Estimates from a network trained on simulations

## CaBaSiO4 in Pnma, no. 62, T/K = 300
ML-DFT (r2SCAN) results
lattice thermal diffusivity: 1.00 mm²/s

## NbIrGe in Pmma, no. 51
ML-DFT (r2SCAN) results
elastic stiffness C66: 118.9 GPa